C16H24MnN6O10S4 (P-1), (001) surface, from the bulk band edges by ML-HSE06 → IP 5.73 eV
Sm<sub>2</sub>BaO<sub>4</sub> (C2/m), (010) surface, from the bulk band edges by ML-r²SCAN (remark: 4f levels left out) → IP 4.02 eV
GaICl (C2/m), (20-1) surface, from the bulk band edges by ML-HSE06 → IP 6.56 eV
LiY<sub>2</sub>SbO<sub>6</sub> (P2<sub>1</sub>/c), (10-2) surface, from the bulk band edges by ML-HSE06 → IP 6.99 eV
Cs<sub>2</sub>SnO<sub>2</sub>Cl<sub>4</sub> (C2/m), (001) surface, from the bulk band edges by ML-r²SCAN+rVV10 → IP 6.29 eV
Rb<sub>3</sub>SeS<sub>2</sub> (P-31m), (0001) surface, from the bulk band edges by ML-r²SCAN+rVV10 → IP 2.89 eV
La<sub>4</sub>Gd<sub>2</sub>MoW<sub>2</sub>O<sub>18</sub> (P4<sub>2</sub>/mnm), (100) surface, from the bulk band edges by ML-r²SCAN → IP 6.21 eV
AgZn<sub>2</sub>AlS<sub>4</sub> (I-42m), (101) surface, from the bulk band edges by ML-r²SCAN → IP 6.18 eV
Zn4Au2O3 (Pn-3m), (110) surface, from the bulk band edges by ML-HSE06 → IP 5.60 eV
Li5NbO4 (Pmmn), (201) surface, from the bulk band edges by ML-r²SCAN → IP 2.54 eV
SrBr2·2H2O (C2/c), (010) surface, from the bulk band edges by ML-HSE06 → IP 7.32 eV
K<sub>2</sub>Ga<sub>2</sub>O(BiO<sub>3</sub>)<sub>2</sub> (P2<sub>1</sub>/c), (010) surface, from the bulk band edges by ML-r²SCAN → IP 5.29 eV